Estimates from a network trained on simulations for materials that may not exist.

ML-DFT-r2SCAN run on orthorhombic Ba2MgRh2 in Immm finished: formation energy = -0.24 eV/atom
ML-r2SCAN+rVV10 run on AgCuWTe4 in Amm2 finished: formation energy = 0.00 eV/atom
ML-DFT-r2SCAN run on orthorhombic TaMo3B2C2 in Amm2 finished: formation energy = -0.41 eV/atom
ML-r2SCAN+rVV10 run on CaCuSn3 in Amm2 finished: formation energy = -0.29 eV/atom
ML-r2SCAN+rVV10 run on triclinic Y4CuSb3S2 in P-1 finished: formation energy = -1.51 eV/atom
ML-r2SCAN+rVV10 run on tetragonal Ta5Ni4Se2 in P4/mmm finished: formation energy = -0.40 eV/atom
ML-DFT-HSE06 run on monoclinic Al2Ga4Fe16Cu3Hg6Rh in C2/m finished: formation energy = 0.00 eV/atom
ML-r2SCAN+rVV10 run on monoclinic Ba2Cu2NpSe5 in C2/m finished: formation energy = -1.57 eV/atom
ML-r2SCAN+rVV10 run on Tl2ZnI4 in P21 finished: formation energy = -0.70 eV/atom
ML-DFT-r2SCAN run on tetragonal MgTiWN4 in P4122 finished: formation energy = -1.03 eV/atom
ML-r2SCANh run on cubic Sm27BN26 in Fm-3m finished: formation energy = -1.68 eV/atom
ML-DFT-r2SCAN run on monoclinic Al10ZnGaAg3 in C2/m finished: formation energy = 0.05 eV/atom
ML-DFT-r2SCAN run on monoclinic Cu2Au4Ge in P21 finished: formation energy = 0.03 eV/atom
ML-DFT-r2SCAN run on LaGe3Ir4PbAu in P63mc finished: formation energy = -0.44 eV/atom
ML-r2SCAN+rVV10 run on cubic La4Sb3 in I-43d finished: formation energy = -1.35 eV/atom
ML-DFT-r2SCAN run on orthorhombic La2IrPt in Amm2 finished: formation energy = -1.03 eV/atom